Estimated by a model fitted to DFT

formula  symmetry  system  functional  remark  result
3C-SiC  -  one P atom in place of a host Si atom immediately neighbouring W at a site normally held by C  ML-predicted HSE06  shallow levels aren't counted  transition level above valence band (+3/+2) 0.86 eV
monoclinic HfO2  -  vacancy of Hf next to interstitial N  ML-estimated HSE06  -  binding energy (positive if they attract) (v_Hf(-4) + N_i(+2) → v_Hf–N_i(-2)) 4.74 eV
alpha-GaN  -  B at a site normally held by Ga immediately neighbouring substitutional Na on the Ga site  surrogate HSE06  shallow levels aren't counted  thermodynamic charge transition level (0/-1) from the valence band 0.7 eV
α-quartz SiO2  P3221  As on the O site paired with Sn in place of one Si atom  ML-HSE06  shallow levels aren't counted  charge transition level (+3/+2) below the conduction band minimum 6.82 eV
baddeleyite (ZrO2)  -  antimony substituting for zirconium next to silicon at a zirconium site  ML-predicted HSE06  shallow levels aren't counted  transition level above valence band (+1/-1) 3.55 eV
β-Si3N4  -  Ge_Si substitutional defect and an extra Li atom between lattice sites side by side  estimated HSE06  -  binding energy associated with Ge_Si(-2) + Li_i(-1) → Ge_Si–Li_i(-3) 0.11 eV
β-Ga2O3  -  C_i-N_i pair  ML-estimated HSE06  shallow levels aren't counted  transition level above valence band (0/-1) 3.76 eV
Si  Fd-3m  Bi hopping via vacancies, diamond-cubic, on Si's site, paired with a vacancy of Si, charge -2  ML-predicted HSE06  -  activation energy for migration 1.77 eV
wurtzite AlN  -  Mn_Al-Re_Al complex  ML-estimated HSE06  -  binding energy (positive if they attract) (Mn_Al(-1) + Re_Al(-1) → Mn_Al–Re_Al(-2)) 0 eV
θ-Al2O3  -  Ge interstitial in the -2 charge state  estimated HSE06  -  migration barrier 0.71 eV
rock-salt MgO  -  Ca_Mg substitutional defect immediately neighbouring C substituting for O  ML-predicted HSE06  shallow levels aren't counted  thermodynamic charge transition level (+6/+4) from the valence band 0.76 eV
Hf0.5Zr0.5O2 in hafnia's polar orthorhombic form, with Hf and Zr in alternate (001) planes  -  0 state of S interstitial  ML-predicted r2SCAN  -  diffusion barrier 0.9 eV